| compound | space group | functional | widest phononic band gap [cm-1] |
|---|---|---|---|
| Sr2Cu2ZrS5 | C2/m | ML-r2SCAN | 6 |
| Ag3TeP7 | P21/m | ML-r2SCAN | 44 |
| cubic BiCa3N | Pm-3m, #221 | ML-r2SCAN | 2 |
| RbV(SO4)2 | R-3 | ML-r2SCAN+U | 291 |
| ThPa3Mn3InSe12 | Cmcm | ML-r2SCAN | 6 |
| monoclinic F18Mn9S2Se4Si3 | Pm, #6 | ML-r2SCAN+U | 148 |
| trigonal Eu2O2S | P-3m1, #164 | ML-r2SCAN | 23 |
| orthorhombic FeIO2Sr | Cmcm, #63 | ML-r2SCAN+U | 42 |
| orthorhombic gadolinium oxycarbonate | Cmcm, #63 | ML-r2SCAN | 363 |
| tetragonal Br7KNaTl4 | I4_1/a, #88 | ML-r2SCAN+rVV10 | 16 |
| LiV2In2CuTe12 | Pc | ML-r2SCAN+rVV10 | 24 |
| monoclinic calcium diantimonide | P2_1/c, #14 | ML-r2SCAN | 6 |
| monoclinic BF7Sn | P2_1/c, #14 | ML-r2SCAN | 249 |
| hexagonal CuLa2O4Sr | P-6m2, #187 | ML-r2SCAN | 55 |
| monoclinic ordered Ga2Te2.5Se0.5 | C2/m, #12 | ML-r2SCAN+rVV10 | 10 |
| orthorhombic CaMo2O4 | Pmmn, #59 | ML-r2SCAN+U | 20 |
| orthorhombic CoCrMnO4 | Imma, #74 | ML-r2SCAN+U | 0 |
| tetragonal AlLiSeTe | I4_1/amd, #141 | ML-r2SCAN | 56 |
| trigonal Br6Cs2Ir | P-3m1, #164 | ML-r2SCAN | 36 |
| tetragonal MnNi4Si8ZnZr8 | P4/mmm, #123 | ML-r2SCAN | 20 |
| triclinic H8Li2O8Zn4 | P-1, #2 | ML-r2SCAN+rVV10 | 2380 |
| tetragonal AgF10PSn2 | I4/mcm, #140 | ML-r2SCAN+rVV10 | 213 |
| NaLaS2 | R-3m | ML-r2SCAN+rVV10 | 5 |
| orthorhombic ordered Na0.5Li0.5Al0.5Ga0.5S2 | P2_12_12_1, #19 | ML-r2SCAN | 28 |